1. tetragonal SrNdAlO<sub>4</sub> (space group I4mm): ML-r2SCANh, of the electrons alone, at long wavelengths Δn 0.025
2. rhombohedral In<sub>4</sub>GeS<sub>8</sub> (space group R3m): ML-HSEsol, of the electrons alone, at long wavelengths Δn 0.023
3. hexagonal KSnSb (space group P6<sub>3</sub>mc): ML-HSE06 Δn 0.819
4. monoclinic lanthanum phosphate: ML-r²SCAN Δn 0.059